{"compound": "interface between crystalline WIrC2 and a-HfO2, with 2 interfacial O atoms per nm²", "method": "ML-r²SCAN", "remark": "a learned potential made the glass", "unrelaxed work of separation [J m-2]": 2.7}
{"compound": "amorphous Sb11As11Te78", "method": "ML-r2SCAN+D3", "remark": "a learned potential made the glass", "formation energy per atom [eV atom⁻¹]": 0.1}